In place of calculations or measurements, all entries below give a machine-learned model's estimate of what the named method would yield. Some random noise has been added.

For the pairwise binding energy of the Na_Ti substitutional defect and a single Co interstitial in adjacent positions in the tetragonal SrTiO3 lattice (remark: all defects neutral), ML-predicted HSE06 yields 4.2 eV.
The ML-predicted HSE06 functional places the pairwise binding energy for a defect pair in quartz-type GeO2 with Cu at a site normally held by Ge next to an extra Ta atom between lattice sites (remark: all defects neutral) at 6.61 eV.
For the binding energy of Ba on the Sr sublattice and the Sc interstitial side by side in tetragonal SrTiO3 (remark: all defects neutral), ML-predicted HSE06 yields about 0.4 eV.
The table lists the ML-predicted HSE06 binding energy (neutral pair relative to its separate neutral parts, positive if bound) for the 1NN complex of an interstitial H atom with an interstitial Pd atom in zinc-blende GaSb as about 0.74 eV.
For substitutional Te on the O site with Cu on the Sn sublattice as its nearest neighbour in SnO, the neutral complex binding energy expected from ML-predicted HSE06 is 0.91 eV.
ML-predicted HSE06 pair binding energy (neutral charge states, negative if unbound) for a defect pair in ZnO with an extra Pt atom between lattice sites next to Fe substituting for Zn: 1.15 eV.
For a system consisting of the nearest-neighbour configuration of a single Bi atom replacing Se and a single P atom replacing Se in zinc-blende ZnSe, the ML-predicted HSE06 binding energy (neutral pair relative to its separate neutral parts, positive if bound) is 0.6 eV.
Modelling the first-neighbour pair formed by one Te atom in place of a host As atom and a single Co interstitial in AlAs (F-43m) (remark: all defects neutral) with ML-predicted HSE06, one finds that the pairwise binding energy is 0.3 eV.
The ML-predicted HSE06 data give the binding energy (cost of moving the two defects far apart, all species neutral) for an interstitial Cr atom as a nearest neighbour of interstitial Nb in ZrSiO4 as 1.40 eV.
ML-predicted HSE06 | a defect pair in fluorite CaF2 with the H interstitial next to one H atom in an interstitial position | neutral complex binding energy | about 1.33 eV
In the ML-predicted HSE06 description of the N adatom and the Sc adatom in adjacent positions in the monolayer WS2 lattice, the association energy (energy released on pairing, with all species neutral) is 4.8 eV.
Property: binding energy (separated minus paired, all defects neutral); system: the nearest-neighbour pair of Re substituting for Zn and Co substituting for Zn in ZnO; ML-predicted HSE06 value: about 1.9 eV.
Density functional theory with ML-predicted HSE06 puts the association energy (energy released on pairing, with all species neutral) for a pair of adjacent defects in MgO (Fm-3m) comprising the Zn-on-Mg substitution and a single O vacancy at about 1.5 eV.
With ML-predicted HSE06, the binding energy (drop in energy from two distant neutral defects to one neutral pair) for a pair of adjacent defects in GaP (F-43m) comprising W substituting for Ga and a vacancy on the P sublattice is 0.92 eV.
In this work, the pair dissociation energy (energy needed to split the neutral pair into isolated neutral defects) for an interstitial Ag atom and Zn on the C sublattice side by side in C at the ML-predicted HSE06 level is 6.0 eV.
Note on a vacant O site immediately neighbouring an interstitial H atom in HfSiO4: defect binding energy (pair and separate parts all uncharged, positive means bound) with ML-predicted HSE06 is 3.79 eV.
The value we adopt for the ML-predicted HSE06 neutral-state binding energy of one Ba atom in place of a host In atom and interstitial Pt side by side in zinc-blende InP is about 1.8 eV.
